AgCdCrO₅ [P1̄, #2] / ML-r²SCAN / m_h: 5.0 m₀
Tm3Y13O24 [P1] / ML-r²SCAN / m_h: 6.4 m₀
C₃H₆MnN₄O₄ [Pca2₁, #29] / ML-r2SCAN+rVV10, without spin-orbit coupling, averaged at 300 K, over all directions / average hole effective mass: 18.3 m₀
Tl2CeAg2S4 [C2/m] / ML-r2SCAN+rVV10 / m_h: 1.25 m₀
SrAsO2Te [P-1] / ML-r²SCAN / m_h: 0.93 m₀
KNaWS₄ [P2₁/m, #11] / ML-r2SCAN+rVV10 / m_h: 1.41 m₀
KMoF₅ [Immm, #71] / ML-r²SCAN / m_h: 8.4 m₀
NpSnBr6 [C2/m] / ML-r2SCAN+rVV10 / m_h: 0.88 m₀
CsAg2AsSe3O [Cm] / ML-r2SCAN+rVV10 / m_h: 0.66 m₀
KLiPtCl₆ [P312, #149] / ML-r2SCAN+rVV10 / m_h: 7.5 m₀
Mg₂AuO₂Cl [R3̄m, #166] / ML-r²SCAN / m_h: 1.19 m₀
Y₄Te₂SeS₄ [C2/m, #12] / ML-r2SCAN+rVV10 / m_h: 0.88 m₀
NaScSn₂F₈ [P2₁/c, #14] / ML-r2SCAN+rVV10 / m_h: 2.84 m₀
AcAuAsH [P3m1] / ML-r²SCAN / m_h: 0.233 m₀
Li₂GaSiO₃N [P2₁, #4] / an ML model of a calculation of effective masses (r2SCAN on HSE06's structure, without spin-orbit coupling) / average hole effective mass: 4.7 m₀
Na₂Hg₂TeO₆ [C2/m, #12] / ML-r²SCAN / m_h: 2.85 m₀
potassium tetraoxotechnetate(VII) [P2₁/c, #14] / ML-r2SCAN+rVV10 / m_h: 14.2 m₀
Tl₂FeVF₆ [I4/mmm, #139] / ML-r2SCAN+U / m_h: 24.8 m₀
Rb₆SrCl₈ [Fm3̄m, #225] / ML-r2SCAN+rVV10 / m_h: 8.6 m₀
HWC₄N₂O₃F₅ [P2₁/c, #14] / ML-r2SCAN+rVV10 / m_h: 8.3 m₀
La(NH₃)₅F₂·NH₃ [P2₁, #4] / ML-r2SCAN+rVV10 / m_h: 11.3 m₀
C13H14Cl2N2Na [P21/m] / ML-r2SCAN+rVV10 / m_h: 6.7 m₀
ScMnO3 [P1] / ML-r2SCAN+U / m_h: 4.5 m₀
SrSnI₄ [C2/m, #12] / ML-r2SCAN+rVV10 / m_h: 0.90 m₀
Pb2HgO2I2 [C2/m] / ML-r²SCAN / m_h: 0.98 m₀
BaNi7H8O16 [P21/c] / ML-r2SCAN+U / m_h: 4.6 m₀
Cd₂Zn₃O₅ [P2₁, #4] / ML-r²SCAN / m_h: 2.04 m₀
BaSrCa₂Si₂Se₈ [Cm, #8] / ML-r²SCAN / m_h: 1.31 m₀
PrZrCl₇ [Pc, #7] / ML-r2SCAN+rVV10 / m_h: 6.5 m₀
Mg₂TaN₃ [Cmc2₁, #36] / ML-r²SCAN / m_h: 1.91 m₀
Rb₂Bi₂SeSO₂ [P4/nmm, #129] / ML-r2SCAN+rVV10 / m_h: 0.68 m₀
SrH₁₆C₁₆I₂N₆ [P1, #1] / ML-r2SCAN+rVV10 / m_h: 4.0 m₀